Crystal, Symmetry, Theory, Interband part of Im ε(ω) at a photon energy of 1 eV
MgSi2Zn2, C2/m, ML-DFT-r2SCAN, 14.9
Y3S2Se2, C2/m, ML-r²SCAN+rVV10, 3.40
Ni4Ba3Ge4, Immm, ML-DFT-r2SCAN, 27.0
OsCs2P2, Ibam, ML-r²SCAN+rVV10, 3.86
Y3Mg3O2Au, P-62m, ML-DFT-r2SCAN, 23.1
HfGa4Mg, Cmcm, ML-DFT-r2SCAN, 57
AuPd2Zr2, Cmcm, ML-DFT-r2SCAN, 29.4
BiNi2V4Ba6Te10S3, C2/m, ML-DFT-r2SCAN, 4.63
PdY8Ge3S4, R-3m, ML-r²SCAN+rVV10, 17.5
In3Rh2Hf2, C2/m, ML-DFT-r2SCAN, 32.3
Ir2RhGa, Amm2, ML-DFT-r2SCAN, 51.0
Li2RhSn3As4, P-4m2, ML-DFT-r2SCAN, 17.6
La5Pt4, P6_3/mmc, ML-DFT-r2SCAN, 40.6
Ca2Rh5Ga5, Pmmm, ML-DFT-r2SCAN, 36.1
Sn5Rh2Sc, Immm, ML-DFT-r2SCAN, 37.9
Pt2Ba, P4/n, ML-DFT-r2SCAN, 18.0
Au2CuLa, F-43m, ML-DFT-r2SCAN, 39.0
MnCrCaP2, I-4m2, ML-DFT-r2SCAN, 14.1
PdSrN, P4_2/mmc, ML-DFT-r2SCAN, 5.03
Al4NiCo, R-3m, ML-DFT-r2SCAN, 20.9
Al2MnZr, Pnma, ML-DFT-r2SCAN, 38.7
WPt3Mo3Zn2, P6_3/mmc, ML-DFT-r2SCAN, 46.4
Er7HfSi16W12, C2, ML-DFT-r2SCAN, 30.3
AuPt2Co3AlY3, P2, ML-DFT-r2SCAN, 36.2
CoGa5Ti2, Amm2, ML-DFT-r2SCAN, 32.4
Zn4MgHf3, R-3m, ML-DFT-r2SCAN, 31.7
NiScP3, Cmmm, ML-DFT-r2SCAN, 20.4
YIn3Te4, R-3m, ML-r²SCAN+rVV10, 10.0
Ag6MnSb, I4/mmm, ML-DFT-r2SCAN, 38.3
Y12Li7Si2GeB14, Pmn2_1, ML-DFT-r2SCAN, 18.5
TeMg5Ge, P4/mmm, ML-DFT-r2SCAN, 19.7
NiTi2As, P2_1/m, ML-DFT-r2SCAN, 31.0